The (001) surface of Y2BiAgSe5 (Pnma) (from the bulk band edges) was studied in ML-DFT-HSE06, where its ionization potential equals 5.92 eV.
Within ML-DFT-HSE06, BaGa2O4(201) (C2) (from the bulk band edges) is found to have an ionization potential of 7.30 eV.
The (11-20) surface of KTlSc2S4 (P-6m2) (from the bulk band edges) was studied in ML-r2SCAN+rVV10, where its ionization potential equals 4.63 eV.
Within ML-DFT-HSE06, SmBi3S6(001) (P21/m) (from the bulk band edges) (remark: 4f levels left out) is found to have an ionization potential of 6.07 eV.
SrNb2O4(010) (P21/c) (from the bulk band edges) was studied in ML-DFT-r2SCAN, where its ionization potential equals 2.27 eV.
SbSiTe3(10-14) (R-3) (from the bulk band edges) was studied in ML-DFT-HSE06, where its ionization potential equals 4.94 eV.
Within ML-DFT-r2SCAN, the (112) surface of Na3LiRuO5 (P-1) (from the bulk band edges) is found to have an ionization potential of 4.44 eV.
Sr2ZnCu3F12(10-14) (P-3c1) (from the bulk band edges) was studied in ML-DFT-r2SCAN, where its ionization potential equals 7.08 eV.
Within ML-DFT-r2SCAN, the (001) surface of ZnAl2Se4 (I-42m) (from the bulk band edges) is found to have an ionization potential of 5.95 eV.
Within ML-DFT-r2SCAN, LiTlZnO3(001) (C2221) (from the bulk band edges) is found to have an ionization potential of 5.97 eV.
SrPbO2(101) (Pmmn) (from the bulk band edges) was studied in ML-DFT-HSE06, where its ionization potential equals 4.53 eV.
Y3NbSe7(100) (P-1) (from the bulk band edges) was studied in ML-DFT-HSE06, where its ionization potential equals 5.81 eV.
Within ML-DFT-HSE06, RaTiO3(100) (P4mm) (from the bulk band edges) is found to have an ionization potential of 5.81 eV.
CaGe2B2O8(1-10) (P-1) (from the bulk band edges) was studied in ML-DFT-HSE06, where its ionization potential equals 7.87 eV.
MgF2(331) (Fm-3m) (from the bulk band edges) was studied in ML-DFT-HSE06, where its ionization potential equals 10.23 eV.
Within ML-DFT-HSE06, HgTa2O6(110) (P42/mnm) (from the bulk band edges) is found to have an ionization potential of 8.22 eV.
ordered Hg0.5Zn0.5Se(010) (Pmc21) (from the bulk band edges) was studied in ML-DFT-r2SCAN, where its ionization potential equals 5.61 eV.
C2H5KN3O3AsS2(010) (P-1) (from the bulk band edges) was studied in ML-DFT-HSE06, where its ionization potential equals 6.34 eV.
Within ML-r2SCAN+rVV10, the (110) surface of Ag2TiBr6 (Fm-3m) (from the bulk band edges) is found to have an ionization potential of 6.62 eV.
The (001) surface of Sr4MnGa2S6Cl2F2 (Cmce) (from the bulk band edges) was studied in ML-DFT-r2SCAN, where its ionization potential equals 5.82 eV.
Ba3Zn2O5(023) (Cmcm) (from the bulk band edges) was studied in ML-DFT-HSE06, where its ionization potential equals 4.12 eV.
Within ML-DFT-r2SCAN, the (310) surface of IrP2 (Fdd2) (from the bulk band edges) is found to have an ionization potential of 5.48 eV.
Ra7Pd(BO3)6(11-3) (P21/c) (from the bulk band edges) was studied in ML-DFT-HSE06, where its ionization potential equals 5.46 eV.
Cu2(OF)3Cl(001) (P21/m) (from the bulk band edges) was studied in ML-DFT-HSE06, where its ionization potential equals 8.41 eV.